Neural-network predictions for known or invented materials:

We ran ML-DFT-r2SCAN on S4Sc2Sn [Pnma, no. 62] and found that its mean electron mass is 0.91 electron masses.
When CsH8N3 [C222_1, no. 20] is calculated with ML-r2SCAN+rVV10, the mean electron mass is 0.47 electron masses.
When Tl2Pb2S3 [C2/m] is calculated with ML-r2SCAN+rVV10, the mean electron mass is 0.270 electron masses.
We ran ML-r2SCAN+U on AsLi4O16P4V3 [Pm, no. 6] and found that its mean electron mass is 6.2 electron masses.
We ran ML-DFT-r2SCAN on S5Tm2Zr [R3m, no. 160] and found that its mean electron mass is 0.91 electron masses.
We ran ML-DFT-r2SCAN on O14SSr3Tm4 [P-1, no. 2] and found that its mean electron mass is 0.84 electron masses.
When NaBr·2H2O [P21/c] is calculated with ML-r2SCAN+rVV10, the mean electron mass is 0.44 electron masses.
When C6H5O3N [P21] is calculated with ML-r2SCAN+rVV10, the mean electron mass is 4.7 electron masses.